Surrogate-model predictions for materials that may not exist (not first-principles results).

Task: estimate the ML-r²SCAN+D3 result for glassy GaSbSe (atomic ratio Ga:Sb:Se = 25:38:37) (remark: a learned potential made the glass).
Answer: predicted energy gap excluding band tails 1.3 eV

Q: What does ML-HSE06 give for glassy GeSiAsTeSe (atomic ratio Ge:Si:As:Te:Se = 20:11:18:44:7) (remark: a learned potential made the glass)?
A: The predicted energy gap excluding band tails is 1.5 eV.

Q: What does ML-HSE06 give for glassy AsS (atomic ratio As:S = 14:86) (remark: a learned potential made the glass)?
A: The predicted energy gap excluding band tails is 3.0 eV.

Task: estimate the ML-HSE06 result for glassy AuGaSe (atomic ratio Au:Ga:Se = 35:6:59) (remark: a learned potential made the glass).
Answer: predicted energy gap excluding band tails 1.9 eV